| crystal | symmetry | functional | incompressibility [GPa] |
|---|---|---|---|
| Ag2Sr3S4 | C2/m | ML-r²SCAN+rVV10 | 56 |